These calculated values have been blurred a little, so none is exact

Within approximate DFT-r2SCAN, diffusion of germanium-site phosphorus via germanium vacancies in diamond-cubic germanium (1- charge state) (remark: At the lowest form or the saddle a carrier is only weakly bound, and spreads over much of the supercell) is found to have a ΔE_m for 3D migration of 0.81 eV.
Interstitial chlorine diffusion in ordered zinc-blende InGaAs₂ (1+ charge state) was studied in approximate DFT-HSE06, where its (0 0 1) in-plane migration barrier equals 0.89 eV.